## tetragonal GaBAs2 [P-4m2, No. 115], (112) surface plane, from the bulk band edges
ML-HSE06 results
ionisation energy: 5.05 eV

## amorphous Ge24As8Se61S7
ML-r2SCAN+D3 results
remark: a learned potential made the glass
estimated band gap excluding tail states: 1.81 eV

## tetragonal Nb2Sc2Na2O [I4/mmm, No. 139]
ML-r2SCAN results
ωp: 3.04 eV

## amorphous Si62H18O20 at 2.255 g/cm³
ML-r2SCAN results
remark: a learned potential made the glass
static dielectric constant: 11.1

## Ca3V4CoSi2O13 [Pna21]
ML-r2SCAN+U results
estimated Eg: 1.05 eV

## CaO2H2(0001)/YCuO2(10-10) interface
ML-r2SCAN+rVV10 results
remark: this method failed a lab check
ideal work of separation: 0.63 J/m²

## hexagonal GdRaSi4N7 [P6_3mc, No. 186]
ML-r2SCAN results
remark: without LO-TO splitting
highest Γ-point phonon frequency: 1054 cm⁻¹

## tetragonal Cu4V3BSe8 [I-42d, No. 122]
ML-r2SCAN results
formation energy per atom: -0.51 eV per atom

## Cd3Si4O10(OH)2 [P-1]
ML-r2SCAN+rVV10 results
formation energy per atom: -2.30 eV per atom

## amorphous 33.3Al2O3–28.4TiO2–29.8SrO–8.5B2O3 (mol%)
ML-r2SCAN+rVV10 results
remark: a learned potential made the glass
per-atom formation energy: -3.20 eV per atom

## monoclinic Sn2In4Hf9 [C2/m, No. 12], (201) surface plane
ML-r2SCAN results
E_vac − EF: 4.06 eV

## monolayer α-In2Se3 (tetrahedral In down) contacted by TaS2
ML-r2SCAN+rVV10 with HSE06 band edges results
remark: this method failed a lab check
Schottky barrier Φn: 1.38 eV

## RbCu2Ge2As2Se8 [P-3m1]
ML-HSE06 results
remark: without LO-TO splitting
highest Γ-point phonon frequency: 300 cm⁻¹

## tetragonal Au2RhLa3 [P4/mmm, No. 123], neutral rhodium monovacancy, Rh-rich
ML-r2SCAN results
formation energy E_f: 1.47 eV

## face-centered cubic Pd, dilute solid solution of manganese
ML-r2SCAN results
solution energy relative to the elemental solute: -1.64 eV

## Ga5Co3CuO13 [Imma], at 300 K
ML-r2SCAN+U results
kL (no isotope scattering): 25.8 W/(m·K)

## Ca2Sb9Au [Immm]
ML-r2SCAN results
electrical resistivity at 300 K: 69 uOhm cm

## Hf-terminated SrHfO3(101)–Pt3Sn(111) interface
ML-r2SCAN+rVV10 with HSE06 band edges results
Schottky barrier Φn: 3.24 eV

## trigonal TaZrYN3 [P-3m1, No. 164]
ML-PBEsol results
elastic shear modulus: 167 GPa

## In3PS3 [Pmn21], (010) surface, from the bulk band edges
ML-r2SCAN results
ionisation energy: 6.14 eV

## orthorhombic Bi3Cu [Pmna, No. 53]
ML-r2SCAN+rVV10 results
remark: without LO-TO splitting
highest Γ-point phonon frequency: 167 cm⁻¹

## monolayer phosphorene on Nb2CS2
ML-r2SCAN+rVV10 with HSE06 band edges results
remark: this method failed a lab check
Schottky barrier Φn: 1.31 eV

## orthorhombic TiCaO3 [Pnma, No. 62], (001) surface plane
ML-r2SCAN results
ionisation energy: 6.48 eV

## Rb2HfTe3 [C2/c], at 300 K
ML-r2SCAN+rVV10 results
kL (no isotope scattering): 0.45 W/(m·K)

## amorphous Mg49Se37Te14
ML-r2SCAN results
remark: a learned potential made the glass
static dielectric constant: 12.2

## I in Mo at 400 K
ML-r2SCAN results
Gibbs energy of GB segregation: -1.78 eV

## KRb2TeH2 [P4/mmm]
ML-HSE06 results
estimated Eg: 2.38 eV

## amorphous Si45Sr34Ta21 oxynitride with 37% N
an ML model of a learned potential results
volumetric mass density: 4.65 g/cm3

## orthorhombic PtTe [Cmcm, No. 63]
ML-r2SCAN results
ωp: 5.61 eV

## Mn2Ni2Ge [P42/mnm], (100) surface
an ML model of the study of adsorption in HSE06 (starting from r2SCAN's structures) results
Ead of N using HSE06: -0.55 eV

## NbNi3/c-BN(110) Schottky junction
ML-r2SCAN with HSE06 band edges results
remark: this method failed a lab check
Schottky barrier Φn: 3.01 eV

## monoclinic RuAg3Cl2F6 [C2/m, No. 12], (010) surface plane, from the bulk band edges
ML-HSE06 results
ionisation energy: 7.43 eV